# Properties predicted by machine learning for possibly hypothetical materials (not first-principles results)

We ran ML-r2SCAN+rVV10 on As7 H7 O6 Y1 Zn1 (C2/c) and found that its G-modulus is 9.6 GPa.
When the 1L-α-In<sub>2</sub>Se<sub>3</sub> (octahedral In down)/NiSi<sub>2</sub>(111) interface is calculated with ML-r2SCAN+rVV10, the unrelaxed W<sub>sep</sub> is 0.80 J m⁻².
When a neutral Te monovacancy (VTe) in Pt2 Te3 (R-3m) (Te-rich) is calculated with ML-r2SCAN+rVV10, the E<sub>f</sub> is 1.98 eV.
When a dilute Mo impurity in Ag (metallic silver) (Fm-3m) is calculated with ML-DFT (r2SCAN), the enthalpy of solution from the pure element is 2.63 eV.